compound	space group	case	method	remark	result
YTh2O2Se3	I4/mmm	neutral O vacancy, O-rich	ML-DFT (r2SCAN)	-	E_f 6.63 eV
Ti3NbMoC5	R3m	-	ML-DFT (r2SCAN)	-	shear modulus 209 GPa
CaTi3MnGa6F23	P-1, no. 2	-	ML-r²SCAN+U+rVV10	-	formation energy per atom -2.98 eV atom⁻¹
MgMnO2	I-42d, no. 122	-	ML-r²SCAN+U	without LO-TO splitting	top zone-centre optical mode 545 cm-1